Estimates, from a fitted model

Columns: ML-estimated bulk modulus [GPa]; ML-estimated θ_D [K]
potassium tin tungsten bromide (K₂SnWBr₈) 13.0 120
Cr2SnN 134 368
LiBa₃BrCl₆ 30.1 209
yttrium indium selenide (Y₃In₅Se₁₂) 47.7 213
SrZn(SiO3)2 99 512
NaBaAsO₄ 60 344
Na₂Mg(GeO₃)₂ 71 451
LiMnTeO₆ 100 492
DySiPd 120 299
gadolinium palladium platinum boride (GdPd₂.₉₂Pt₀.₀₈B₀.₃₅) 148 250
SrMg2Bi2 36.5 225
iron nickel phosphide (Fe₂.₃₂Ni₀.₆₈P) 169 402
strontium manganese oxide (SrMn₂O₅) 124 467
zinc vanadium sulfide (Zn₂V₂S₇) 40.3 280
ReIrCoFe intermetallic 279 392
hafnium zirconium bromide (Hf₀.₂Zr₀.₈Br₃.₁) 16.3 148
yttrium osmium arsenide (YOs₄As₁₂) 146 359
NdZn6 (Pm-3m) 79 346
magnesium bismuth selenide (MgBi₂Se₄) 44.6 192
EuHO₂ (No. 62) 93 357
CsCu4S4 (P-3m1) 45.2 225
ytterbium rhodium antimonide (YbRh₂Sb₂) (No. 164) 113 223
EuNiS3 73 294
VGeTe₃ (No. 148) 36.7 195
K2ZnGe4O10 61 374
cesium oxide (CsO₃) 15.9 152
cesium manganese chloride (Cs₃MnCl₅) 15.8 158
LaNb₂Pt₂ intermetallic 140 200
Al₀.₈Ge₆.₃₂W₀.₅₂₈P₀.₃₅₂ (No. 221) 86 322
Al0.9In0.1As 72 366
cesium rhenium oxide (CsReO₃) 118 326
Cs2RhO3 (C2/m) 31.8 177